Neural-network predictions:

We ran an ML model of a dielectric-dependent hybrid with spin–orbit coupling on the junction between Sr0.5Pb0.5Ti0.75Ge0.25O3 and CaZrO3 on a (001) KTaO3 substrate (remark: this method failed a lab check) and found that its electron barrier from Sr0.5Pb0.5Ti0.75Ge0.25O3 into CaZrO3 is 2.07 eV.
When the (100) surface plane of ZnP2O6 (zinc metaphosphate) [C2/c] is calculated with ML-r²SCAN, the valence band maximum below the vacuum level is 8.14 eV.
We ran ML-r²SCAN on Y6GaSi2Pt3C [R3m] and found that its shear elastic modulus is 44.4 GPa.
When PdCoO2/GaN(0001) is calculated with ML-r²SCAN with HSE06 band edges (remark: this method failed a lab check), the n-type Schottky barrier is 0.63 eV.
We ran an ML model of a dielectric-dependent hybrid with spin–orbit coupling on the junction between BaSnO3 and Ba0.5Pb0.5ZrO3 on a (001) LaScO3 substrate (remark: this method failed a lab check) and found that its electron barrier from BaSnO3 into Ba0.5Pb0.5ZrO3 is 1.91 eV.
We ran ML-r²SCAN on Ni with Cd in solid solution (700 K) and found that its free energy of solute segregation to grain boundaries is -0.72 eV.
When the interface between TiAl(101) and WC-terminated ζ-Fe2N-structured W2C(110) is calculated with ML-r²SCAN+rVV10 (remark: this method failed a lab check), the ideal work of separation is 4.43 J/m2.
When the (100) surface plane of PtSr2Ge [P2_1/m] is calculated with ML-r²SCAN, the vacuum work function is 2.15 eV.